{"compound": "In₂AsP(110) contacted by MoSi₂", "method": "ML-DFT-r2SCAN", "specific interface energy γ_i [J m-2]": 1.82}
{"compound": "F-terminated diamond(110) contacted by ZrNi₃", "method": "ML-DFT-r2SCAN", "specific interface energy γ_i [J m-2]": -3.18}
{"compound": "Zr3Si2 on GaSb(001)", "method": "ML-DFT-r2SCAN", "specific interface energy γ_i [J m-2]": 0.52}
{"compound": "BeTe(001) contacted by TiB", "method": "ML-DFT-r2SCAN", "specific interface energy γ_i [J m-2]": 1.41}
{"compound": "3C-SiC(100) contacted by YAs", "method": "ML-DFT-r2SCAN", "specific interface energy γ_i [J m-2]": 2.39}
{"compound": "Ge(100) contacted by YRh₅", "method": "ML-DFT-r2SCAN", "specific interface energy γ_i [J m-2]": -1.38}
{"compound": "ZnS(110) contacted by Ti₃Pd₅", "method": "ML-DFT-r2SCAN", "specific interface energy γ_i [J m-2]": 0.40}
{"compound": "In₂AsP(110) contacted by TiB₂", "method": "ML-DFT-r2SCAN", "specific interface energy γ_i [J m-2]": 2.08}
{"compound": "Ge(111) contacted by CaPb₃", "method": "ML-DFT-r2SCAN", "specific interface energy γ_i [J m-2]": 0.17}
{"compound": "ZnTe(110) contacted by ZrGa", "method": "ML-DFT-r2SCAN", "specific interface energy γ_i [J m-2]": 0.42}
{"compound": "Ge(100) contacted by BaGe₆", "method": "ML-DFT-r2SCAN", "specific interface energy γ_i [J m-2]": 0.17}
{"compound": "ZnTe(001) contacted by Hf₅Si₃", "method": "ML-DFT-r2SCAN", "specific interface energy γ_i [J m-2]": 0.66}